Estimates for ideal, clean interfaces

Within ML-predicted r²SCAN+rVV10, Pm-3m FeNi3(111) on I4/mmm TiGa3(101) is found to have a work of separation of 3.63 J/m2.
Within ML-predicted r²SCAN+rVV10, the Na (110)/MoO₂ (−101) interface (remark: this method has passed no lab check, and failed one on pairs that react) is found to have a work of separation of 1.38 J/m2.